# Properties predicted by machine learning for known or invented materials (not first-principles results)

ML-r2SCAN predicts that amorphous SiO2/HfO2 with an oxide layer of 75% Nb and 25% Ra (remark: a learned potential made the glass; this method failed a lab check; the HfO2 is largely crystalline) has a threshold shift of -0.56 V. ML-r2SCAN predicts that the a-SiO<sub>2</sub>/a-HfO<sub>2</sub> heterostructure with a ternary oxide interlayer of 50 cation% Be and 50 cation% V at a cation sheet density of 3.6×10¹⁴ cm⁻² (remark: a learned potential made the glass; this method failed a lab check; the HfO2 is largely crystalline) has a threshold shift of -0.01 V. ML-r2SCAN gives amorphous SiO<sub>2</sub>/HfO<sub>2</sub> with a mixed-oxide dipole layer (75% Y, 25% W) (remark: a learned potential made the glass; this method failed a lab check; the HfO2 is largely crystalline) a threshold shift of -0.30 V. ML-r2SCAN gives amorphous SiO2/HfO2 with an oxide layer of 75% Ti and 25% Al (remark: a learned potential made the glass; this method failed a lab check; the HfO2 is largely crystalline) a threshold shift of 0.01 V. ML-r2SCAN gives amorphous SiO<sub>2</sub>/HfO<sub>2</sub> with a mixed-oxide dipole layer (75% Ga, 25% Ge) (remark: a learned potential made the glass; this method failed a lab check; the HfO2 is largely crystalline) a threshold shift of 0.11 V. ML-r2SCAN gives amorphous SiO<sub>2</sub>/HfO<sub>2</sub> with a mixed-oxide dipole layer (75% Na, 25% Al) (remark: a learned potential made the glass; this method failed a lab check; the HfO2 is largely crystalline) a threshold shift of -1.21 V. ML-r2SCAN predicts that amorphous SiO<sub>2</sub>/HfO<sub>2</sub> with a mixed-oxide dipole layer (75% Be, 25% Te) (remark: a learned potential made the glass; this method failed a lab check; the HfO2 is largely crystalline) has a threshold shift of -0.11 V. ML-r2SCAN gives amorphous SiO<sub>2</sub>/HfO<sub>2</sub> with a mixed-oxide dipole layer (75% Sn, 25% W) (remark: a learned potential made the glass; this method failed a lab check; the HfO2 is largely crystalline) a threshold shift of -0.13 V.